A fitted model's guesses (not first-principles results):

We ran ML-r²SCAN+rVV10 on Ba₂Zn₆Si₄Te₁₂Se₅ [P1̄] (at 300 K) and found that its κ_lat without phonon-isotope scattering is 0.58 W/m-K.

We ran ML-r²SCAN+rVV10 on monolayer arsenene on PtTe and found that its work of adhesion W_adh for rigid separation is 0.32 J/m^2.

We ran ML-r2SCAN on the (107) surface of Ba2Mg2Zn3P3F5 [P4/nmm] and found that its IP is 3.73 eV.

We ran ML-r2SCAN on magnesium molybdate [P2₁/c] and found that its B_0 is 56 GPa.

We ran ML-r2SCAN on a neutral O vacancy in Lu8Sc2MnFeO16 [R3] (O-rich) and found that its formation enthalpy is 6.43 eV.

We ran ML-r2SCAN on a neutral O vacancy in Al7O5F11 [C2] (O-rich) and found that its formation enthalpy is 6.87 eV.

When the (111) surface of HfMo2O8 [P213] is calculated with ML-r2SCAN, the IP is 8.28 eV.

We ran ML-r²SCAN with hybrid band edges on a 4H-SiC channel with an amorphous La₀.₆Sc₀.₄O₀.₉₁N₀.₃₉ dielectric (remark: a learned potential made the glass; this method failed a lab check) and found that its band offset CBM(La₀.₆Sc₀.₄O₀.₉₁N₀.₃₉) − CBM(4H-SiC) is -0.13 eV.